Values estimated by a neural network for known or invented materials (not simulated directly):

RbCO₂N₅ in Cc, (201)-oriented surface, from the bulk band edges
functional: ML-DFT-HSE06
ionization potential (IP): 6.98 eV

HoW₄B in P6/mmm
functional: ML-DFT-r2SCAN
rigidity modulus: 107 GPa

1L-MoSSe (S side down)/Al(100) interface
functional: ML-r2SCAN+rVV10 with HSE06 band edges
remark: this method failed a lab check
Schottky barrier to the conduction band: 0.39 eV

In₀.₃₇₅Ga₀.₆₂₅As₀.₃₇₅Sb₀.₆₂₅–In₀.₅₆₂₅Ga₀.₄₃₇₅As₀.₆₂₅Sb₀.₃₇₅ heterointerface, pseudomorphic on InAs₀.₈₇₅P₀.₁₂₅(001)
functional: ML-HSE06+SOC
remark: this method failed a lab check
E_v(In₀.₃₇₅Ga₀.₆₂₅As₀.₃₇₅Sb₀.₆₂₅) - E_v(In₀.₅₆₂₅Ga₀.₄₃₇₅As₀.₆₂₅Sb₀.₃₇₅): 0.15 eV

Mg₂InN₂F in Pnma, (100)-oriented surface, from the bulk band edges
functional: ML-DFT-HSE06
ionization potential (IP): 4.99 eV

film of Co₂Si on Si(001), with B segregated at the interface
functional: ML-DFT-r2SCAN
interface energy per unit area: 0.84 J/m²

tin nitride in P4̄3m, (100)-oriented surface
functional: ML-r2SCAN+rVV10
ionization potential (IP): 5.40 eV

Nb(110) on LaInO₃(010)
functional: ML-r2SCAN+rVV10 with HSE06 band edges
Schottky barrier to the conduction band: 0.99 eV